Machine-learning estimates, not calculations

ML-estimated HSE06 hybrid DFT run on wurtzite AlN (P63mc), O on N's site next to interstitial Ni finished: complex binding energy (Fermi energy at the valence band edge, energy cost of separating the pair) = -1.62 eV
estimated HSE06 hybrid DFT run on monoclinic HfO2 (P21/c), vacancy of O next to interstitial Cu finished: complex binding energy (V_{O}²⁺ + Cu_{i}⁺ ⇌ (V_{O}–Cu_{i})³⁺, energy cost of separating the pair) = 0.26 eV
ML-HSE06 hybrid DFT run on monoclinic ordered Hf0.5Zr0.5O2 (Pc, monoclinic), (Be_{Hf}–Al_{Zr}) defect complex, long-range-ordered alloy finished: complex binding energy (Al_{Zr}⁰ + Be_{Hf}⁺ ⇌ (Al_{Zr}–Be_{Hf})⁺, energy cost of separating the pair) = 1.24 eV
estimated HSE06 hybrid DFT run on α-aluminum oxide, (Cu_{i}–Co_{i}) defect complex finished: complex binding energy (neutral defects, energy cost of separating the pair) = 2.08 eV
surrogate HSE06 hybrid DFT run on 4H-silicon carbide (P63mc, hexagonal), (Li_{i}–Te_{Si}) defect complex finished: complex binding energy (Te_{Si}⁰ + Li_{i}⁺ ⇌ (Te_{Si}–Li_{i})⁺, energy cost of separating the pair) = 0.84 eV
ML-estimated HSE06 hybrid DFT run on bixbyite In2O3 (Ia-3), Be on In's site next to Cl on O's site finished: complex binding energy (Be_{In}⁻ + Cl_{O}⁺ ⇌ (Be_{In}–Cl_{O})⁰, energy cost of separating the pair) = 1.37 eV
surrogate HSE06 hybrid DFT run on monoclinic ZrO2 (P21/c), interstitial C next to interstitial F finished: complex binding energy (C_{i}⁺ + F_{i}⁻ ⇌ (C_{i}–F_{i})⁰, energy cost of separating the pair) = 0.75 eV